Properties predicted by machine learning for real and hypothetical materials

K2NaTlBr4 (#10); ML-r2SCAN+rVV10 (remark: without LO-TO splitting); maximum zone-center phonon frequency (no LO-TO splitting) 161 cm^-1
Sr7Tl4O19 (P-1); ML-r2SCAN meta-GGA (remark: without LO-TO splitting); maximum zone-center phonon frequency (no LO-TO splitting) 896 cm^-1
LiSr2ReO6 (Fm-3m); ML-r2SCAN meta-GGA (remark: without LO-TO splitting); maximum zone-center phonon frequency (no LO-TO splitting) 852 cm^-1
KNO4 (I41/a); ML-HSE06 hybrid DFT (remark: without LO-TO splitting); maximum zone-center phonon frequency (no LO-TO splitting) 1440 cm^-1
Cu6Ni4Ir5F30 (Pmma); ML-r2SCAN meta-GGA (remark: without LO-TO splitting); maximum zone-center phonon frequency (no LO-TO splitting) 569 cm^-1
IrSi7O16 (#5); ML-r2SCAN meta-GGA (remark: without LO-TO splitting); maximum zone-center phonon frequency (no LO-TO splitting) 1202 cm^-1
CdBeSe2 (#31); ML-r2SCAN+rVV10 (remark: without LO-TO splitting); maximum zone-center phonon frequency (no LO-TO splitting) 517 cm^-1
BaSr2Au (R3m); ML-r2SCAN meta-GGA (remark: without LO-TO splitting); maximum zone-center phonon frequency (no LO-TO splitting) 121 cm^-1
Au4InP10 (R3m); ML-r2SCAN meta-GGA (remark: without LO-TO splitting); maximum zone-center phonon frequency (no LO-TO splitting) 475 cm^-1
KVO3 (#9); ML-r2SCAN meta-GGA (remark: without LO-TO splitting); maximum zone-center phonon frequency (no LO-TO splitting) 975 cm^-1
NaFe5O8 (P4332); ML-r2SCAN+U (remark: without LO-TO splitting); maximum zone-center phonon frequency (no LO-TO splitting) 700 cm^-1
ZnZrO3 (#148); ML-r2SCAN+U (remark: without LO-TO splitting); maximum zone-center phonon frequency (no LO-TO splitting) 673 cm^-1
CsRbNaSb (P-3m1); ML-r2SCAN+rVV10 (remark: without LO-TO splitting); maximum zone-center phonon frequency (no LO-TO splitting) 147 cm^-1
Ba2ZnSbP (P21); ML-r2SCAN meta-GGA (remark: without LO-TO splitting); maximum zone-center phonon frequency (no LO-TO splitting) 324 cm^-1
CaBiSe2F (#129); ML-r2SCAN+rVV10 (remark: without LO-TO splitting); maximum zone-center phonon frequency (no LO-TO splitting) 341 cm^-1
Pt3HoMo2Se9 (C2); ML-r2SCAN+U (remark: without LO-TO splitting); maximum zone-center phonon frequency (no LO-TO splitting) 289 cm^-1